Surrogate-model predictions

SiC [P63mc], Co migration by the interstitial mechanism, 4H, charge -1; surrogate r²SCAN; migration barrier: 1.91 eV
orthorhombic yttrium fluoride, diffusion of interstitial Zr, q=+4; ML-estimated HSE; migration barrier: 2.32 eV
beta-gallium(III) oxide, F_O-Na_i complex; ML-HSE (remark: shallow levels aren't counted); (2+/0) CTL above the VBM: 4.16 eV
wurtzite ZnO [P63mc], Y on Zn's site next to interstitial N; ML-predicted HSE; association energy for Y_Zn^+ + N_i^- -> (Y_Zn–N_i)^0 (isolated defects minus complex): 1.08 eV
CoSi2 [Fm-3m], Y migration by the vacancy mechanism, fluorite-type, on Si's site, paired with a vacancy of Si; ML-predicted r²SCAN; migration barrier: 2.28 eV
cubic indium(III) oxide, W_In-Co_i complex; surrogate HSE; association energy for W_In^3+ + Co_i^+ + e⁻ -> (W_In–Co_i)^3+ (isolated defects minus complex): -0.74 eV
wurtzite AlN [P63mc], Ca on Al's site next to interstitial Cr; surrogate HSE (remark: shallow levels aren't counted); (0/−) CTL above the VBM: 4.44 eV
monoclinic zirconium dioxide, Ni_Zr-Zn_Zr complex; estimated HSE; association energy for Ni_Zr^+ + Zn_Zr^+ -> (Ni_Zr–Zn_Zr)^2+ (isolated defects minus complex): 0.53 eV
monoclinic hafnia, As_Hf-F_i complex; ML-predicted HSE; association energy for As_Hf^+ + F_i^- -> (As_Hf–F_i)^0 (isolated defects minus complex): 0.62 eV
cubic Y2O3 [Ia-3], Hf on Y's site next to Nb on Y's site; surrogate HSE; association energy for Hf_Y^0 + Nb_Y^0 -> (Hf_Y–Nb_Y)^0 (isolated defects minus complex): 0.24 eV
wurtzite GaN [P63mc], Y on Ga's site next to interstitial Ni; ML-predicted HSE; association energy for Y_Ga^0 + Ni_i^+ -> (Y_Ga–Ni_i)^+ (isolated defects minus complex): 0.2 eV
diamond cubic silicon, B_Si-Mg_Si complex; estimated HSE; association energy for E_F at the VBM (isolated defects minus complex): 0.78 eV